Surrogate-model predictions

With ML-predicted HSE06, we obtain for the La_B–Lu_B center in hexagonal boron nitride an Eb ((La_B–Lu_B)^••• formed from La_B^•• + Lu_B^•, > 0 is attractive) of 0.83 eV.
With ML-HSE06, we obtain for the As_Ge–Ru_Ge center in germanium (Ge) an Eb (Fermi level at the conduction band minimum, > 0 is attractive) of 0.45 eV.
Calculations on the B_Ti–Cu_i center in anatase (titania) with ML-HSE06 yield an Eb (Fermi level in the middle of the gap, > 0 is attractive) of 1.19 eV.
Calculations on F on O's site next to In on Zr's site in monoclinic ZrO2 (P21/c) with surrogate HSE06 yield an Eb ((F_O–In_Zr)′′ formed from F_O^× + In_Zr′ + e⁻, > 0 is attractive) of 0.75 eV.
With ML-HSE06, we obtain for the Cu_Ga–La_Ga center in gallium(III) nitride (GaN) an Eb (neutral pair from neutral constituents, > 0 is attractive) of 0.52 eV.
Calculations on Si on Ga's site next to interstitial Li in InGaZnO4 (P2/m) (an ordered alloy) with ML-predicted HSE06 yield an Eb (Fermi level at the conduction band minimum, > 0 is attractive) of -0.25 eV.
Calculations on the N_Si–O_C center in 4H-carborundum (P63mc) with ML-predicted HSE06 yield an Eb ((N_Si–O_C)′ formed from N_Si′ + O_C^×, > 0 is attractive) of 2.67 eV.
Calculations on the K_In–Ti_In center in indium(III) phosphide (InP) with ML-estimated HSE06 yield an Eb (Fermi level at the valence band maximum, > 0 is attractive) of 0.43 eV.
With ML-predicted HSE06, we obtain for F on O's site next to Re on Hf's site in HfO2 (Pca21) an Eb ((F_O–Re_Hf)^••• formed from F_O^• + Re_Hf^••, > 0 is attractive) of -0.35 eV.
Calculations on the Li_Al–Y_Al center in theta-aluminium oxide with ML-predicted HSE06 yield an Eb (Fermi level in the middle of the gap, > 0 is attractive) of 0.2 eV.
With estimated HSE06, we obtain for Y on Zn's site next to interstitial Fe in zinc-blende ZnS (F-43m) an Eb ((Y_Zn–Fe_i)^• formed from Y_Zn^• + Fe_i^×, > 0 is attractive) of 0.29 eV.
Calculations on the Nb_Si–C_i center in beta-trisilicon tetranitride with ML-estimated HSE06 yield an Eb ((Nb_Si–C_i)′ formed from Nb_Si^× + C_i′, > 0 is attractive) of 2.51 eV.
With ML-HSE06, we obtain for the Br_O–F_O center in zinc(II) oxide (ZnO) an Eb (neutral pair from neutral constituents, > 0 is attractive) of -0.39 eV.
With ML-estimated HSE06, we obtain for the As_N–Mn_i center in aluminium nitride (AlN) an Eb ((As_N–Mn_i)^••• formed from As_N^• + Mn_i^••, > 0 is attractive) of 0.41 eV.
Calculations on Hf on Ga's site next to Si on Ga's site in beta-Ga2O3 (C2/m) with ML-HSE06 yield an Eb (Fermi level at the conduction band minimum, > 0 is attractive) of -0.28 eV.
With ML-HSE06, we obtain for the Ga_Cd–Fe_i center in cadmium(II) telluride (CdTe) an Eb ((Ga_Cd–Fe_i)^• formed from Ga_Cd^• + Fe_i^×, > 0 is attractive) of 0.11 eV.